# A fitted model's guesses for materials that may not exist (not calculations)

Calculations on a La2CdN(0 1 0) slab (space group Cmcm) with ML-RPBE yield a *CO adsorption energy ΔE from RPBE of -1.18 eV.
With ML-RPBE, we obtain for the (12-1) surface of FeNiAs (space group Pm) a *OH adsorption energy ΔE from RPBE of -0.12 eV.
Calculations on a Li3TaS4(2 2 1) slab (space group P-43m) with ML-r2SCAN yield an E_ads of OOH (r2SCAN) of 3.68 eV.
With ML-r2SCAN, we obtain for a Ta2VPtN(1 1 0) slab (space group P4/mmm) a meta-GGA (r2SCAN) adsorption energy for *H of -0.92 eV.